Estimated by a model fitted to DFT

compound	symmetry	system	theory	remark	result
alpha-Al2O3	R-3c	lanthanum dopant on an aluminum site complexed with a copper interstitial	ML-HSE06	shallow levels aren't counted	(2+/1+) double donor level below the conduction band 5.3 eV
hexagonal La2O3	P-3m1	germanium dopant on a lanthanum site complexed with a tin dopant on a lanthanum site	estimated HSE06	shallow levels aren't counted	(0/2-) transition level below the conduction band 1.66 eV
cassiterite (O2Sn)	-	nitrogen dopant on an oxygen site complexed with a chlorine interstitial	surrogate HSE06	shallow levels aren't counted	(4+/2+) transition level below the conduction band 2.47 eV
monoclinic Ga2O3	-	molybdenum dopant on a gallium site complexed with a zinc dopant on a gallium site	ML-HSE06	shallow levels aren't counted	(1+/0) donor level below the conduction band 1.7 eV
zircon-type HfO4Si	-	potassium dopant on a hafnium site complexed with a magnesium dopant on a silicon site	ML-HSE06	shallow levels aren't counted	(0/1-) acceptor level below the conduction band 6.2 eV
diamond cubic Si	-	substitutional antimony impurity complexed with a lithium interstitial	ML-predicted HSE06	shallow levels aren't counted	(2+/0) transition level below the conduction band 0.15 eV
zinc-blende AsGa	F-43m	antisite arsenic on the gallium sublattice complexed with a chromium interstitial	ML-HSE06	shallow levels aren't counted	(2+/1+) double donor level below the conduction band 0.99 eV
monoclinic O2Zr	-	magnesium dopant on a zirconium site complexed with a carbon interstitial	ML-predicted HSE06	shallow levels aren't counted	(2-/4-) transition level below the conduction band 0.98 eV
2H-Se2W	P63/mmc	molybdenum dopant on a tungsten site complexed with a silicon dopant on a tungsten site	ML-predicted HSE06	shallow levels aren't counted	(0/1-) acceptor level below the conduction band 1.03 eV
3C-SiC	F-43m	Al on C's site next to Sn on C's site	estimated HSE06	shallow levels aren't counted	(3+/2+) triple donor level below the conduction band 2.17 eV
wurtzite AlN	P63mc	calcium dopant on an aluminum site complexed with a carbon interstitial	ML-predicted HSE06	shallow levels aren't counted	(0/1-) acceptor level below the conduction band 2.69 eV
zinc-blende GeSi	-	cobalt interstitial complexed with a sodium interstitial, ordered alloy structure	estimated HSE06	shallow levels aren't counted	(2+/1+) double donor level below the conduction band 0.39 eV
InGaZnO4	P2/m	Ga on O's site next to Sn on Ga's site, an ordered alloy	ML-estimated HSE06	shallow levels aren't counted	(6+/4+) transition level below the conduction band 2.47 eV
baddeleyite-type HfO2	-	silver dopant on a hafnium site complexed with a strontium dopant on a hafnium site	surrogate HSE06	shallow levels aren't counted	(1-/2-) double acceptor level below the conduction band 4.13 eV
zinc-blende AlAs	F-43m	chromium interstitial complexed with an oxygen interstitial	ML-predicted HSE06	shallow levels aren't counted	(2+/1+) double donor level below the conduction band 1.64 eV
α-OSn	P4/nmm	boron dopant on a tin site complexed with an antimony dopant on a tin site	ML-predicted HSE06	shallow levels aren't counted	(1+/0) donor level below the conduction band 0.4 eV
alpha-quartz SiO2	P3221	Zn on Si's site next to interstitial F	ML-estimated HSE06	shallow levels aren't counted	(1+/0) donor level below the conduction band 7.1 eV